Task: estimate the ML-r²SCAN+rVV10 result for Ba2EuBr7 (P21/c).
Answer: cohesive energy of the solid 4.0 eV per atom

Task: estimate the ML-r²SCAN+rVV10 result for Pb2Cu25ThAsSe27 (Cm).
Answer: cohesive energy of the solid 3.7 eV per atom

Task: estimate the ML-DFT-r2SCAN result for Sr2YInCu2O7 (Ima2).
Answer: cohesive energy of the solid 5.2 eV per atom

Q: What does ML-DFT-r2SCAN give for Gd6MoBi2 (P-62m)?
A: The cohesive energy of the solid is 4.3 eV per atom.